Estimates from a network trained on simulations for materials that may not exist:

Calculations on Fe3RhIn4 [Pm] with ML-r2SCAN meta-GGA yield an atomisation energy per atom of 3.62 eV/atom.
With ML-HSE06 hybrid DFT, we obtain for GdHoO3 [Cm] (remark: 4f levels left out) a bandgap calculated with spin–orbit coupling (SOC) of 5.50 eV.
Calculations on ZrCaYRuO6 (10-1) [Pc] with ML-r2SCAN meta-GGA yield a filled surface-state level above E_v of 0.128 eV.
With ML-HSE06 hybrid DFT, we obtain for YGe2 [P6222] an average volume per atom of 21.3 Å3/atom.